Machine-learning estimates, not calculations

{"compound": "V(110) on orthorhombic perovskite-type LaInO3(001)", "method": "estimated r2SCAN+rVV10", "remark": "this method failed a lab check: a work of adhesion's change between two substrates", "interface separation energy [J/m2]": 4}
{"compound": "Pm-3m RbCaF3(110)/Fmmm Cs2P3(111) interface", "method": "estimated r2SCAN+rVV10", "work of separation per unit area [J/m2]": 0.4}
{"compound": "Pnnm NiSb2(010) on Pm-3m TiTc(110)", "method": "estimated r2SCAN+rVV10", "work of separation per unit area [J/m2]": 2.5}
{"compound": "Fm-3m Co2MnGe(100)/P4/mmm TiAlN2(001) [rock salt (100)] interface", "method": "estimated r2SCAN+rVV10", "work of separation per unit area [J/m2]": 4.8}
{"compound": "R-3m SrSn2As2(0001)/Fm-3m Ag(110) interface", "method": "estimated r2SCAN+rVV10", "work of separation per unit area [J/m2]": 1}
{"compound": "P4_2/mnm MoO2(100)/F-43m BeSe(100) interface", "method": "estimated r2SCAN+rVV10", "remark": "this method failed a lab check: work of separation", "work of separation per unit area [J/m2]": 1.5}
{"compound": "Cc Cu2SiS3(010)/F-43m BN(110) interface", "method": "estimated r2SCAN+rVV10", "work of separation per unit area [J/m2]": 1}
{"compound": "Fm-3m Na2Se(110)/I4/mmm Ba2HfS4(001) interface", "method": "estimated r2SCAN+rVV10", "work of separation per unit area [J/m2]": 0.4}